Approximate values from a learned model for known or invented materials.

When a neutral O vacancy in Ca5Ga6O14 [Cmc21] (O-rich) is calculated with ML-r²SCAN+U, the E_f is 4.13 eV. When the Al0.375Ga0.625As0.8125P0.1875–In0.6875Al0.3125As0.0625P0.9375 heterointerface, pseudomorphic on Ge(110) is calculated with ML-HSE06 + spin-orbit coupling (remark: this method failed a lab check), the conduction-band edge of In0.6875Al0.3125As0.0625P0.9375 above that of Al0.375Ga0.625As0.8125P0.1875 is -0.17 eV. We ran ML-r2SCAN on TiRhPt2 [P4/mmm] and found that its estimated energy gap is 0.00 eV. When a dilute Cr impurity in fcc gallium is calculated with ML-r2SCAN, the solution energy E_sol (elemental solute reference) is 0.07 eV. We ran ML-HSE06 on monoclinic ordered Ba4.5Sr0.5Zn3O8 [No. 13] and found that its ion-clamped dielectric constant is 3.68. When the (010) surface plane of orthorhombic Ni2Pt3 [No. 65] is calculated with ML-r2SCAN, the workfunction is 5.27 eV. We ran ML-r2SCAN on the (001) surface plane of triclinic Al2MgNi2O12Si3 [No. 2] (from the bulk band edges) and found that its E_vac − E_VBM is 7.02 eV. When monoclinic As3HgRbS6 [No. 5] is calculated with ML-r2SCAN, the effective mass of electrons is 0.80 mₑ.